Estimates for ideal, clean interfaces

* Cmcm Y3Ge4(001) on P21/c MoO2(100): ML-estimated r2SCAN+rVV10 work of separation 2 J/m²
* P63/mmc Os(10-10) on Pmmn Cu3Al(001): ML-estimated r2SCAN+rVV10 work of separation 4.1 J/m²
* Sb$_{2}$Te$_{3}$ (0001) covered by Co$_{2}$Si (101): ML-estimated r2SCAN+rVV10 (remark: this method failed a lab check: work of separation) work of separation 1.9 J/m²
* ZnSe$_{2}$ (100) covered by PtGeSe (100): ML-estimated r2SCAN+rVV10 work of separation 0.9 J/m²